Values estimated by a neural network:

Task: estimate the ML-r²SCAN result for HfVN (P4/nmm, #129).
Answer: Im ε_inter at ħω = 1 eV 22.8

Q: What does ML-r²SCAN give for Rh2AuGa (P4/mmm, #123)?
A: The Im ε_inter at ħω = 1 eV is 28.9.

Q: What does ML-r2SCAN+U give for Ag7MgF12 (R-3, #148)?
A: The Im ε_inter at ħω = 1 eV is 2.43.

Q: What does ML-r²SCAN give for PaPtAg (I4mm)?
A: The Im ε_inter at ħω = 1 eV is 31.5.

Task: estimate the ML-r²SCAN result for Zr3Pd2Al9 (Immm, #71).
Answer: Im ε_inter at ħω = 1 eV 34.8

Task: estimate the ML-r²SCAN result for VPdCu (P4/nmm, #129).
Answer: Im ε_inter at ħω = 1 eV 45.6

Q: What does ML-r2SCAN+rVV10 give for La4GeTe2As (I4mm, #107)?
A: The Im ε_inter at ħω = 1 eV is 3.56.

Q: What does ML-r²SCAN give for Ti2Hf (Pnma, #62)?
A: The Im ε_inter at ħω = 1 eV is 43.1.

Task: estimate the ML-r²SCAN result for PdPt2Au (R-3m, #166).
Answer: Im ε_inter at ħω = 1 eV 44.9

Task: estimate the ML-r²SCAN result for TiCrGaGe (Pmmn, #59).
Answer: Im ε_inter at ħω = 1 eV 28.1

Q: What does ML-r²SCAN give for La6Pt20P13 (P-6, #174)?
A: The Im ε_inter at ħω = 1 eV is 29.6.

Task: estimate the ML-r²SCAN result for Nb2WMo2 (Cmcm, #63).
Answer: Im ε_inter at ħω = 1 eV 36.2

Task: estimate the ML-r²SCAN result for Co4Ru2IrGa5 (P4/mmm).
Answer: Im ε_inter at ħω = 1 eV 29.1

Q: What does ML-r²SCAN give for LaPdAg2 (Pmmn, #59)?
A: The Im ε_inter at ħω = 1 eV is 29.0.

Task: estimate the ML-r2SCAN+rVV10 result for RbTlH (R-3m, #166).
Answer: Im ε_inter at ħω = 1 eV 14.3

Q: What does ML-r²SCAN give for La8Cu3SnIr4 (I41/amd, #141)?
A: The Im ε_inter at ħω = 1 eV is 31.9.

Q: What does ML-r²SCAN give for Y3RhN (Pm-3m, #221)?
A: The Im ε_inter at ħω = 1 eV is 20.4.

Task: estimate the ML-r²SCAN result for Ti6PtAs2 (Pba2, #32).
Answer: Im ε_inter at ħω = 1 eV 40.2

Task: estimate the ML-r²SCAN result for ScBaAgSi3 (Fmmm, #69).
Answer: Im ε_inter at ħω = 1 eV 15.9

Q: What does ML-r²SCAN give for NbNi6In (P4/mmm, #123)?
A: The Im ε_inter at ħω = 1 eV is 70.

Task: estimate the ML-r²SCAN result for Ni9AlGe2 (P4/mmm, #123).
Answer: Im ε_inter at ħω = 1 eV 71

Q: What does ML-r²SCAN give for Ho2NiSi (P21/m)?
A: The Im ε_inter at ħω = 1 eV is 33.6.

Task: estimate the ML-r2SCAN+rVV10 result for Y4S4Se (C2/m, #12).
Answer: Im ε_inter at ħω = 1 eV 5.9

Task: estimate the ML-r²SCAN result for Ba2Ag4Rh3Au (Pmm2, #25).
Answer: Im ε_inter at ħω = 1 eV 28.1